Rough figures, taken from calculations and perturbed at random

monoclinic HfO2 [P21/c], Ta on Hf's site next to Zr on Hf's site
functional: approximate HSE06
binding energy (positive if they attract) (Ta_Hf(0) + Zr_Hf(0) → Ta_Hf–Zr_Hf(0)): 0.12 eV